Estimates, from a fitted model

For each compound: ML-estimated lattice constant [Å]; ML-estimated total thermal conductivity [W m⁻¹ K⁻¹]; ML-estimated Debye temperature [K]; ML-estimated heat of formation [eV/at.]
Eu1 F3 K1 [Pm-3m], 4.780, 2.25, 280, -3.60
Ba2Nb3Ir [P63/mmc], 6.34, 6.1, 170, -0.10
Cu1 Mg1 [Pm-3m], 3.190, 192, 340, -0.10
K4CaCo2GeO8 [I41/a], 7.74, 1.65, 350, -1.91
Co3 P7 [Im-3m], 7.09, 20.9, 650, -0.46
As1 Yb1 Zr1 [P-62m], 5.400, 6.3, 250, -1.14
Al0.74Sn2.26Ni2 [P-3m1], 5.273, 38.8, 310, -0.35
Br2 H8 O8 V3 [P4bm], 6.170, 2.77, 350, -1.52